Surrogate-model predictions

- tetragonal InGaP2(112) [zincblende (110)] on top of cubic Ca3BiN(110): surrogate r²SCAN+rVV10 work of separation 0.89 J/m²
- tetragonal ZrO2(101) on top of scheelite-type ZrGeO4(112): surrogate r²SCAN+rVV10 work of separation 2.86 J/m²
- Bi(0001) on Sr-ended SrMoO3(001) (cubic perovskite structure): surrogate r²SCAN+rVV10 (remark: this method has passed no lab check, and failed one on pairs that react) work of separation 0.71 J/m²
- delafossite PtCoO2(0001) on top of orthorhombic Cu2SnTe3(010): surrogate r²SCAN+rVV10 work of separation 3.01 J/m²
- rhombohedral LaCuO3(10-14) on top of perovskite GdScO3(100): surrogate r²SCAN+rVV10 (remark: this method failed a lab check: work of separation) work of separation 3.13 J/m²
- Fd-3m SrPd2(100) on Pnma FeB(210): surrogate r²SCAN+rVV10 work of separation 2.53 J/m²
- pyrite-type PdSb2(100) on top of cubic SrTl(100): surrogate r²SCAN+rVV10 work of separation 1.64 J/m²
- hexagonal Nb4AlC3(0001) on top of hexagonal GaN(0001)B: surrogate r²SCAN+rVV10 (remark: this method failed a lab check: work of separation) work of separation 3.82 J/m²
- R-3c AlF3(10-14) on Fm-3m Rb2O(110): surrogate r²SCAN+rVV10 work of separation 0.81 J/m²
- hexagonal TaS2(0001) on top of hexagonal SrAgP(0001): surrogate r²SCAN+rVV10 (remark: this method failed a lab check: work of separation) work of separation 1.33 J/m²
- cubic TiC(100) on top of Heusler Co2MnSn(100): surrogate r²SCAN+rVV10 work of separation 4.75 J/m²
- marcasite-type CuSe2(101) on top of cubic Si(100): surrogate r²SCAN+rVV10 (remark: this method failed a lab check: work of separation) work of separation 1.62 J/m²
- tetragonal TiAl(110) on top of fcc Ag(111): surrogate r²SCAN+rVV10 work of separation 2.39 J/m²
- fcc Cu(111) on top of cubic KHgF3(100): surrogate r²SCAN+rVV10 (remark: this method failed a lab check: work of separation) work of separation 2.22 J/m²
- hexagonal Ru(10-10) on top of cubic Si(100): surrogate r²SCAN+rVV10 (remark: this method failed a lab check: work of separation) work of separation 4.21 J/m²
- Ti(0001) deposited on NbC(001): surrogate r²SCAN+rVV10 (remark: this method has passed no lab check, and failed one on pairs that react) work of separation 4.06 J/m²